Neural-network predictions for materials that may not exist (not first-principles results).

| crystal | space group | case | theory | remark | result |
|---|---|---|---|---|---|
| Li$_3$Be$_2$NbCN$_5$ | P$\bar{4}$m2 | (001) surface plane | ML-DFT (r2SCAN) | - | surface energy σ 0.73 J/m^2 |
| ZnIn$_2$Ga$_5$CN$_9$ | P2$_1$/c | - | ML-DFT (r2SCAN) | without LO-TO splitting | ω$_{max}$(Γ) 1595 1/cm |
| TiHgCl$_6$ | R3 | (11$\bar{2}$0) surface plane | ML-r²SCAN+rVV10 | - | surface energy σ 0.20 J/m^2 |
| SrGe2B2O8 | Pnma | O on Ge's site | ML-r²SCAN with HSE06 band edges | further charges may be stable | (0/-1) thermodynamic transition level above the valence band edge 3.06 eV |